Rough figures, taken from calculations and perturbed at random.

The table lists the approximate HSE06 + SOC hole barrier from the first layer into the second for an Al0.875Ga0.125As0.1875P0.8125/In0.0625Al0.9375As0.375P0.625 heterostructure, (110) orientation, at the in-plane lattice constant of GaP as -0.09 eV.
This section concerns an AlSb/In0.1875Al0.8125As0.3125Sb0.6875 heterostructure, (110) orientation, at the in-plane lattice constant of InAs, whose hole barrier from the first layer into the second in approximate HSE06 + SOC is 0.07 eV.
Result for an AlAsSb (Sb fraction 0.4375)/GaAsSb (Sb fraction 0.375) heterostructure, (001) orientation, at the in-plane lattice constant of AlAs0.5625Sb0.4375, approximate HSE06 + SOC level, hole barrier from the first layer into the second: -0.54 eV.
The value we adopt for the approximate HSE06 + SOC hole barrier from the first layer into the second of InP/InAs0.3125P0.6875 on InP(001) is about -0.2 eV.
This section concerns PbHf0.5Ti0.5O3/AgSbO3 on SrTiO3(001), whose hole barrier from the first layer into the second in approximate dielectric-dependent hybrid + SOC is 0.40 eV.
Entry for a β-(Al0.25Ga0.75)2O3/β-Al0.25In0.25Ga1.5O3 heterostructure, (010) orientation, at the in-plane lattice constant of β-Al0.25In0.25Ga1.5O3 (remark: this method failed a lab check: barrier for holes): approximate dielectric-dependent hybrid + SOC hole barrier from the first layer into the second = about 0.18 eV.
Applied to a NaNbO3/PbGeO3 heterostructure, (001) orientation, at the in-plane lattice constant of PbGeO3, approximate dielectric-dependent hybrid + SOC gives the hole barrier from the first layer into the second as -1.13 eV.
The value we adopt for the approximate HSE06 + SOC hole barrier from the first layer into the second of a GaSb/AlGaSb (Al fraction 0.125) heterostructure, (001) orientation, at the in-plane lattice constant of GaSb is 0.10 eV.
The hole barrier from the first layer into the second for a HgMgSe (Hg fraction 0.5)/HgZnTe (Hg fraction 0.25) heterostructure, (001) orientation, at the in-plane lattice constant of ZnTe, according to approximate HSE06 + SOC, is about -0.83 eV.
[approximate dielectric-dependent hybrid + SOC] The hole barrier from the first layer into the second for a BiAl0.5Sc0.5O3/Ba0.5Ca0.5Hf0.25Ti0.75O3 heterostructure, (001) orientation, at the in-plane lattice constant of BiAl0.5Sc0.5O3 is about 1.14 eV.
